Estimates for ideal, clean interfaces

When CoAl(110) on GeO2(110) (rutile structure) is calculated with estimated r2SCAN+rVV10 (remark: this method failed a lab check: a work of adhesion's change between two substrates), the work of separation is 1.8 J/m².
When hexagonal Hf5Ge3 (0001) covered by orthorhombic LaRh (010) is calculated with estimated r2SCAN+rVV10, the work of separation is 2.2 J/m².